Machine-learning estimates, not calculations

At the ML-r2SCAN+rVV10 level, I4/mmm ZrAl3(101) on F-43m AlAs(110) (remark: this method failed a lab check: work of separation) shows a work of separation of 1.7 J/m².
At the ML-r2SCAN+rVV10 level, a MoP₂(010)/Li₂O(111) junction (remark: this method failed a lab check: work of separation) shows a work of separation of 0.37 J/m².
At the ML-r2SCAN+rVV10 level, P4/mbm V3B2(201) on Fm-3m Co2MnGa(110) shows a work of separation of 5.19 J/m².
At the ML-r2SCAN+rVV10 level, a FeNi₃(100)/ZnP₂(001) junction (remark: this method failed a lab check: work of separation) shows a work of separation of 2.85 J/m².
At the ML-r2SCAN+rVV10 level, a Ti₂GaC(0001)/NdCd(111) junction shows a work of separation of 3.03 J/m².
According to ML-r2SCAN+rVV10, a TaB(010)/CaCl₂(010) junction (remark: this method failed a lab check: work of separation) has a work of separation of 0.88 J/m².
According to ML-r2SCAN+rVV10, Al₃Sc(111) bonded to N-terminated ε-TaN-type TaN(112̄1) (remark: this method has passed no lab check, and failed one on pairs that react) has a work of separation of 2.6 J/m².
According to ML-r2SCAN+rVV10, a FePt(100)/BaO(100) junction (remark: this method failed a lab check: work of separation) has a work of separation of 0.99 J/m².